Surrogate-model predictions

At the estimated r2SCAN+rVV10 level, I4/mcm W5Si3(110) on top of Pm-3m LaPd3(110) shows a work per unit area to separate the interface into two free surfaces of 3.59 J m-2.
According to estimated r2SCAN+rVV10, P4/mbm Nb3B2(110) on P-3m1 TiTe2(0001) has a work per unit area to separate the interface into two free surfaces of 1.9 J m-2.
At the estimated r2SCAN+rVV10 level, Sr(001)/corundum-structured Ga2O3(11−20) (remark: this method failed a lab check: a work of adhesion's change between two substrates) shows a reversible work per unit area to separate the interface into two free surfaces of 1.86 J m-2.
According to estimated r2SCAN+rVV10, Rh(111)/Bi2O3(−101) (remark: this method failed a lab check: a work of adhesion's change between two substrates) has a reversible work per unit area to separate the interface into two free surfaces of 1.15 J m-2.
According to estimated r2SCAN+rVV10, Fm-3m Rh2P(110) on Pnma SrSnO3(001) (remark: this method failed a lab check: work of separation) has a work per unit area to separate the interface into two free surfaces of 1.62 J m-2.
According to estimated r2SCAN+rVV10, Pm-3m LuMg(100) on top of Fdd2 Ba3P4(010) (remark: this method failed a lab check: work of separation) has a work per unit area to separate the interface into two free surfaces of 1.88 J m-2.
According to estimated r2SCAN+rVV10, P63/mmc WB2(0001) on Pm-3m Ti3InN(111) has a work per unit area to separate the interface into two free surfaces of 5.64 J m-2.
According to estimated r2SCAN+rVV10, Pm-3m Ni3Ge(111) on top of R32 Ni3Se2(01-12) has a work per unit area to separate the interface into two free surfaces of 1.58 J m-2.